Values estimated by a neural network (not first-principles results):

Q: What does ML-r2SCAN+U and HSE06 give for Ba<sub>2</sub>ZnFe<sub>2</sub>O<sub>6</sub> (space group I4/mmm)?
A: The static dielectric constant is 21.

Q: What does ML-r2SCAN and r2SCAN+rVV10 give for Cs<sub>3</sub>AgSe<sub>2</sub> (space group R-3c)?
A: The static dielectric constant is 6.4.